ML estimates for real and hypothetical materials

amorphous Si63Al18Ca11Ge8 oxide
functional: ML-r2SCAN
remark: a learned potential made the glass
static dielectric constant: 5.5

a-Ga3SbTe6
functional: ML-r2SCAN
remark: a learned potential made the glass
static dielectric constant: 21

amorphous Au67Hf29Ta4 oxide
functional: ML-r2SCAN
remark: a learned potential made the glass
static dielectric constant: 17

a-Si0.736N0.264:H (47 at.% H, 2.154 g/cc)
functional: ML-r2SCAN
remark: a learned potential made the glass
static dielectric constant: 9

amorphous Y12Se79S9
functional: ML-r2SCAN
remark: a learned potential made the glass
static dielectric constant: 11

amorphous Hf58Ge42 oxide
functional: ML-r2SCAN
remark: a learned potential made the glass
static dielectric constant: 13

amorphous Ge65Cu35 oxide
functional: ML-r2SCAN
remark: a learned potential made the glass
static dielectric constant: 8

amorphous germanium-arsenic-selenium (10 at.% Ge, 49 at.% As and 41 at.% Se)
functional: ML-r2SCAN
remark: a learned potential made the glass
static dielectric constant: 11

amorphous Sb13S65Te22
functional: ML-r2SCAN
remark: a learned potential made the glass
static dielectric constant: 16

a-Y22Hf17.3O46.7N14
functional: ML-r2SCAN
remark: a learned potential made the glass
static dielectric constant: 21

a-Al-Hf-P-O (cation ratio Al:Hf:P = 58:22:20)
functional: ML-r2SCAN
remark: a learned potential made the glass
static dielectric constant: 9

a-IGTO (Sn:In:Ga = 40:30:30)
functional: ML-r2SCAN
remark: a learned potential made the glass
static dielectric constant: 14